A fitted model's guesses for real and hypothetical materials.

ML-DFT (r2SCAN) run on Fe₅IrGa₆ [Cmmm, no. 65] finished: predicted energy gap = 0.00 eV